Learned estimates of DFT results for materials that may not exist.

With ML-r²SCAN+rVV10, we obtain for hexagonal Ti(10-10)/cubic SrTiO<sub>3</sub>(100) (remark: this method failed a lab check) an interfacial work of separation of 3.29 J/m2.
With ML-r²SCAN+rVV10, we obtain for orthorhombic GeSe(100)/rhombohedral RbPrSe<sub>2</sub>(0001), coincidence cell 3 (remark: this method failed a lab check) an interfacial work of separation of 0.21 J/m2.
With ML-r²SCAN+rVV10, we obtain for orthorhombic Mo<sub>2</sub>C(010)/cubic Cr<sub>3</sub>Si(111) (remark: this method failed a lab check) an interfacial work of separation of 5.30 J/m2.
Calculations on tetragonal La<sub>2</sub>O<sub>2</sub>Te(103)/cubic La(111) with ML-r²SCAN+rVV10 (remark: this method failed a lab check) yield an interfacial work of separation of 1.33 J/m2.
With ML-r²SCAN+rVV10, we obtain for hexagonal WN(10-10)/tetragonal NdOCl(001) (remark: this method failed a lab check) an interfacial work of separation of 0.35 J/m2.
With ML-r²SCAN+rVV10, we obtain for orthorhombic PtGe(101)/hexagonal CdS(11-20) (remark: this method failed a lab check) an interfacial work of separation of 1.02 J/m2.
With ML-r²SCAN+rVV10, we obtain for cubic KCl(100)/hexagonal WSe<sub>2</sub>(0001), coincidence cell 2 (remark: this method failed a lab check) an interfacial work of separation of 0.22 J/m2.
Calculations on tetragonal HfO<sub>2</sub>(100)/monoclinic Pd<sub>7</sub>Se<sub>2</sub>(001) with ML-r²SCAN+rVV10 (remark: this method failed a lab check) yield an interfacial work of separation of 1.47 J/m2.
With ML-r²SCAN+rVV10, we obtain for I4/mmm TiGa3(001) on P4/nmm Ta2Se(001) (remark: this method failed a lab check) an interfacial work of separation of 0.96 J/m2.
Calculations on tetragonal Fe<sub>2</sub>B(101)/cubic ScRh<sub>3</sub>(110) with ML-r²SCAN+rVV10 (remark: this method failed a lab check) yield an interfacial work of separation of 4.79 J/m2.
With ML-r²SCAN+rVV10, we obtain for tetragonal LaSF(001)/hexagonal MoTe<sub>2</sub>(0001), coincidence cell 2 (remark: this method failed a lab check) an interfacial work of separation of 0.31 J/m2.
Calculations on orthorhombic Mg<sub>2</sub>SiO<sub>4</sub>(100)/tetragonal CuGaSe<sub>2</sub>(101) with ML-r²SCAN+rVV10 (remark: this method failed a lab check) yield an interfacial work of separation of 0.71 J/m2.